Surrogate-model predictions

We ran ML-r2SCAN+rVV10 on the Co2FeSi(110)/Th3Sb4(110) interface (remark: this method failed a lab check: work of separation) and found that its ideal work of separation (W_sep) is 2.22 J/m².
When the ScGe(001)/rhombohedral LaAlO3(11-20) interface is calculated with ML-r2SCAN+rVV10 (remark: this method failed a lab check: work of separation), the ideal work of separation (W_sep) is 1.65 J/m².
We ran ML-r2SCAN+rVV10 on P6/mmm AlB2(10-12) on F-43m InAs(110) (remark: this method failed a lab check: work of separation) and found that its ideal work of separation (W_sep) is 1.37 J/m².
When the Zn(0001)/NbTe2(20-1) interface is calculated with ML-r2SCAN+rVV10, the ideal work of separation (W_sep) is 0.69 J/m².
We ran ML-r2SCAN+rVV10 on the hexagonal Co(10-11)/Sr2Sn(100) interface (remark: this method failed a lab check: work of separation) and found that its ideal work of separation (W_sep) is 1.62 J/m².
We ran ML-r2SCAN+rVV10 on Fm-3m KF(100) on I41/a SrZnF4(001) and found that its ideal work of separation (W_sep) is 0.57 J/m².
We ran ML-r2SCAN+rVV10 on the LiCl(001)/Pd(111) interface (remark: this method failed a lab check: a work of adhesion's change between two substrates) and found that its separation work is 0.58 J/m².
We ran ML-r2SCAN+rVV10 on the Mg2Ge(111)/In6S7(001) interface and found that its ideal work of separation (W_sep) is 0.59 J/m².
When the IrSi(011)/Cu3Ge(100) interface is calculated with ML-r2SCAN+rVV10, the ideal work of separation (W_sep) is 2.5 J/m².
We ran ML-r2SCAN+rVV10 on the MgCO3(10−14)/CoAl(110) interface (remark: this method failed a lab check: a work of adhesion's change between two substrates) and found that its separation work is 0.47 J/m².
When the Nb3Sn(110)/BiGaO3(001) interface is calculated with ML-r2SCAN+rVV10 (remark: this method failed a lab check: work of separation), the ideal work of separation (W_sep) is 2.25 J/m².
We ran ML-r2SCAN+rVV10 on the YSb(100)/CoSi2(111) interface and found that its ideal work of separation (W_sep) is 1.61 J/m².
When F-43m NbFeSb(110) on P3221 SiO2(01-11) is calculated with ML-r2SCAN+rVV10, the ideal work of separation (W_sep) is 1.6 J/m².
When the Co2B(110)/CuAu(110) interface is calculated with ML-r2SCAN+rVV10, the ideal work of separation (W_sep) is 3.54 J/m².
We ran ML-r2SCAN+rVV10 on Fd-3m HfW2(110) on I-42d CuBS2(101) (remark: this method failed a lab check: work of separation) and found that its ideal work of separation (W_sep) is 3.22 J/m².
When P4/mmm TiAlN2(110) [rock salt (100)] on Im-3m Ir3Ge7(110) is calculated with ML-r2SCAN+rVV10, the ideal work of separation (W_sep) is 1.6 J/m².
When P21/c La2SiO5(010) on P42/mnm MnO2(100) is calculated with ML-r2SCAN+rVV10, the ideal work of separation (W_sep) is 1.11 J/m².
We ran ML-r2SCAN+rVV10 on the rutile-structured TiO2(101)/AgMg(110) interface (remark: this method failed a lab check: a work of adhesion's change between two substrates) and found that its separation work is 1.48 J/m².
When the hexagonal C(0001)/ZrRh3(110) interface is calculated with ML-r2SCAN+rVV10, the ideal work of separation (W_sep) is 1.3 J/m².
When the Ca(110)/Ti2GaN(0001) interface is calculated with ML-r2SCAN+rVV10, the ideal work of separation (W_sep) is 2.09 J/m².
When the NdPt2(110)/Au(111) interface is calculated with ML-r2SCAN+rVV10, the ideal work of separation (W_sep) is 2.6 J/m².
When the Ti3B4(001)/Hf(10-10) interface is calculated with ML-r2SCAN+rVV10, the ideal work of separation (W_sep) is 3.58 J/m².
When the ZrSiO4(101)/CuAu(101) interface is calculated with ML-r2SCAN+rVV10 (remark: this method failed a lab check: a work of adhesion's change between two substrates), the separation work is 1 J/m².
We ran ML-r2SCAN+rVV10 on I4/mmm In(001) on P63/mmc BaAgSb(0001) (remark: this method failed a lab check: work of separation) and found that its ideal work of separation (W_sep) is 1.02 J/m².